Machine-learning estimates, not calculations

baddeleyite-type HfO$_2$, Sn$_{\mathrm{Hf}}$–Be$_{\mathrm{Hf}}$ pair / ML-estimated DFT-HSE06 / E$_b$ (energy cost of separating the pair) for Be$_{\mathrm{Hf}}^{+}$ + Sn$_{\mathrm{Hf}}^{0}$ -> (Be$_{\mathrm{Hf}}$-Sn$_{\mathrm{Hf}}$)$^{+}$: 0.38 eV